# Surrogate-model predictions (not simulated directly)

formula  space group  system  functional  result
La4SiSb5  I4/m, No. 87  -  ML-r²SCAN+rVV10  imaginary dielectric function ε2 (interband only) at 1.25 eV 12.4
Si6As4P2O21  P-1, No. 2  calculated at 300 K  ML-r2SCAN  tunnelling contribution as a percentage of thermal conductivity 19.8
C12H12F4N2Pd  P-1, No. 2  -  ML-r²SCAN+rVV10 shifted to the HSE06 gap  optical birefringence (λ → ∞) 0.28
Ga3MgNaAs4  P3m1, No. 156  -  ML-r2SCAN  magnetization M 0.000 μB per atom
PdBa3As2  Pnma, No. 62  -  ML-r²SCAN+rVV10  cohesive energy 4.07 eV atom⁻¹
Ni2HfY  Cmcm, No. 63  -  ML-r2SCAN  imaginary dielectric function ε2 (interband only) at 1.25 eV 27.9
ReLaLi2N4  Pmn2_1, No. 31  -  ML-r²SCAN shifted to the HSE06 gap  direct absorption edge (α = 10 μm⁻¹) 3.76 eV
Ba4SrSiIn5  P-6m2, No. 187  -  ML-r2SCAN  interconnect figure of merit ρλ 53.6 ×10⁻¹⁶ Ω m²